Surrogate-model predictions

According to ML-estimated r2SCAN+rVV10, YGa2(0001) [P6/mmm]/YN(100) [Fm-3m] (remark: this method failed a lab check: work of separation) has a work of separation of 1.49 J/m².
According to ML-estimated r2SCAN+rVV10, SrZrO3(010) [Pnma]/ZnIn2Se4(001) [I-4] has a work of separation of 1.05 J/m².
At the ML-estimated r2SCAN+rVV10 level, Rh2P(111) [Fm-3m]/YOF(0001) [R-3m] (remark: this method failed a lab check: work of separation) shows a work of separation of 0.55 J/m².
According to ML-estimated r2SCAN+rVV10, SnO2(100) [P42/mnm]/AlN(11-20) [P63mc] has a work of separation of 1.5 J/m².
At the ML-estimated r2SCAN+rVV10 level, BaCO3(100) [Pnma]/BeO(10-10) [P63mc] shows a work of separation of 1.08 J/m².
According to ML-estimated r2SCAN+rVV10, Zr5Al3C(0001) [P63/mcm]/CdS(111)A [F-43m] (remark: this method failed a lab check: work of separation) has a work of separation of 2.16 J/m².
According to ML-estimated r2SCAN+rVV10, Zr9S2(001) [I41/amd]/Mo5Si3(100) [I4/mcm] has a work of separation of 4.1 J/m².
At the ML-estimated r2SCAN+rVV10 level, Ba3P4(110) [Fdd2]/InAs(100) [F-43m] shows a work of separation of 0.99 J/m².
According to ML-estimated r2SCAN+rVV10, CaIn2P2(0001) [P63/mmc]/PtAs2(110) [Pa-3] has a work of separation of 1.71 J/m².
At the ML-estimated r2SCAN+rVV10 level, R-3m PtCoO2(0001) on Fm-3m Cu(110) shows a work of separation of 4.79 J/m².
At the ML-estimated r2SCAN+rVV10 level, RuAl(111) [Pm-3m]/ZrIr3(111) [Pm-3m] shows a work of separation of 4.54 J/m².
According to ML-estimated r2SCAN+rVV10, CoSi2(110) [Fm-3m]/ZnSnF6(01-12) [R-3] (remark: this method failed a lab check: work of separation) has a work of separation of 0.56 J/m².